Formula; Method; Remark; Result
SrV₂O₆(100) [Pnma]/BeSe(111)A [F4̄3m]; ML-r²SCAN+rVV10 with HSE06 band edges; -; valence band offset (SrV₂O₆ relative to BeSe) -3.4 eV
VFeSb(110) [F4̄3m]/BaTiO₃(010) [Amm2]; ML-r²SCAN+rVV10 with HSE06 band edges; -; valence band offset (VFeSb relative to BaTiO₃) 2.9 eV
InAs(110) [F4̄3m]/PdS₂(001) [Pbca]; ML-r²SCAN+rVV10 with HSE06 band edges; -; valence band offset (InAs relative to PdS₂) 0.1 eV
YPtSb(100) [F4̄3m]/Ba₂PbO₄(001) [I4/mmm]; ML-r²SCAN+rVV10 with HSE06 band edges; -; valence band offset (YPtSb relative to Ba₂PbO₄) 2.9 eV
Fd-3m C(110) on C2/c MgGeO3(110); ML-r²SCAN+rVV10 with HSE06 band edges; -; valence band offset (C relative to MgGeO₃) 1.9 eV
P-3m1 CaMg2Bi2(0001) on I-43m Li3NbO4(100); ML-r²SCAN+rVV10 with HSE06 band edges; -; valence band offset (CaMg₂Bi₂ relative to Li₃NbO₄) 5.1 eV
Fm-3m CdF2(110) on Ibam SiS2(010); ML-r²SCAN+rVV10 with HSE06 band edges; -; valence band offset (CdF₂ relative to SiS₂) -1.8 eV
HfO₂(110) [Pca2₁]/Ge₃N₄(101̄0) [P31c]; ML-r²SCAN+rVV10 with HSE06 band edges; -; valence band offset (HfO₂ relative to Ge₃N₄) -1.8 eV
Se(101̄0) [P3₁21]/SnO₂(100) [P4₂/mnm], fit 2; ML-r²SCAN+rVV10 with HSE06 band edges; -; valence band offset (Se relative to SnO₂) 2.9 eV
InF₃(101̄4) [R3̄c]/DyCl₃(001) [Cmcm]; ML-r²SCAN+rVV10 with HSE06 band edges; 4f levels left out; valence band offset (InF₃ relative to DyCl₃) -2.9 eV
Ta₃N₅(001) [Cmcm]/SrTiO₃(100) [Pm3̄m]; ML-r²SCAN+rVV10 with HSE06 band edges; -; valence band offset (Ta₃N₅ relative to SrTiO₃) 1.4 eV
Cmc21 Zn2PN3(100) on P42/mnm TiO2(110); ML-r²SCAN+rVV10 with HSE06 band edges; -; valence band offset (Zn₂PN₃ relative to TiO₂) 1.7 eV